Machine-learning estimates, not calculations

{"formula": "4H-SiC", "case": "Ge-Se pair (Ge(Si)–Se(C))", "xc": "ML-estimated HSE06", "remark": "shallow levels aren't counted", "donor level (+1/0) above Ev [eV]": 2.55}
{"formula": "o-HfO₂", "sg": "Pca2₁, #29", "case": "In-vacancy pair (In(Hf)–V(Hf))", "xc": "ML-predicted HSE06", "binding energy of the complex (energy released on pairing) for In(Hf) (q = -1) + V(Hf) (q = -2) ⇌ (In(Hf)–V(Hf)) (q = -3) [eV]": -0.06}